Rough figures, taken from calculations and perturbed at random.

If you need the valence offset (film less substrate) for the Bi2Ti4O11(100)/SiO2(100) (I-42d) interface, approximate r²SCAN+rVV10 with HSE06 band edges gives 3.37 eV.
Evaluating the valence offset (film less substrate) for the Si3Ge(110) [diamond structure (100)]/PdS2(001) interface with approximate r²SCAN+rVV10 with HSE06 band edges gives about -0.14 eV.
Question: For the LaOS(201)/Zn2SnO4(010) [spinel (110)] interface, what is the valence offset (film less substrate) in approximate r²SCAN+rVV10 with HSE06 band edges? Answer: 2.25 eV.
Checked the approximate r²SCAN+rVV10 with HSE06 band edges valence offset (film less substrate) for P63/mmc YCuO2(11-20) on P63mc GaN(0001)A and got about 0.55 eV.
The approximate r²SCAN+rVV10 with HSE06 band edges value of the valence offset (film less substrate) for the P(010)/MgTa2O6(101) interface is 2.4 eV.
For the valence offset (film less substrate) of Pm-3m Sr3BiN(110) on P-4m2 HgCdTe2(112) [zincblende (110)], approximate r²SCAN+rVV10 with HSE06 band edges yields 1.53 eV.
We consider the BAs(111)B/PbTi3O7(001) interface, for which the approximate r²SCAN+rVV10 with HSE06 band edges valence offset (film less substrate) is about 2.8 eV.
For the valence offset (film less substrate) of I-42d ZnSnAs2(101) on I4/mmm Ba2ZnN2(110), approximate r²SCAN+rVV10 with HSE06 band edges yields about 0.89 eV.
The table lists the approximate r²SCAN+rVV10 with HSE06 band edges valence offset (film less substrate) for the Ge(100)/Sr3V2O8(0001) interface as 4.1 eV.
Method: approximate r²SCAN+rVV10 with HSE06 band edges; property: valence offset (film less substrate); structure: the Xe(110)/monoclinic Al2O3(100) interface; value: -0.80 eV.
The table lists the approximate r²SCAN+rVV10 with HSE06 band edges valence offset (film less substrate) for P63/mmc BN(0001) on P41212 TeO2(101) as about 0.06 eV.
The predicted valence offset (film less substrate) for P42/mnm RuIn3(101) on F-43m GaAs(110), using approximate r²SCAN+rVV10 with HSE06 band edges, is about 0.65 eV.
The entry for P63/mmc BN(0001) on Fm-3m MgO(100) records the approximate r²SCAN+rVV10 with HSE06 band edges valence offset (film less substrate) as 0.25 eV.
Within the approximate r²SCAN+rVV10 with HSE06 band edges approximation, the valence offset (film less substrate) for F-43m ZnSe(110) on P63/mmc MoS2(0001) takes the value -0.42 eV.
For the LaVO4(011)/AgAlS2(101) interface, approximate r²SCAN+rVV10 with HSE06 band edges gives the valence offset (film less substrate) as -3.8 eV.
The value we adopt for the approximate r²SCAN+rVV10 with HSE06 band edges valence offset (film less substrate) of the CaF2(111)/Na4OI2(001) interface is about -4.96 eV.
